| Formula | Space group | Method | Result |
|---|---|---|---|
| tetragonal As2Ga4SeSn | I-42m | ML-r²SCAN and r²SCAN+rVV10 | electronic polarisability 36 Å³ per formula unit |
| monoclinic As6CuPd | C2/m | ML-r²SCAN | sunlight absorbed by an opaque piece 43 % |